Machine-learning estimates, not calculations

Crystal, Space group, Case, Method, Binding energy (> 0 is attractive) for neutral pair from neutral constituents [eV]
HfO2, Pca21, interstitial H next to interstitial Li, ML-predicted hybrid DFT (HSE06), 3.38